# Predictions of a model fitted to DFT for materials that may not exist (not calculations)

With ML-r2SCAN meta-GGA, we obtain for the (01-12) surface of PdPtF6 (space group R-3m) (from the bulk band edges) an ionisation energy of 8.19 eV.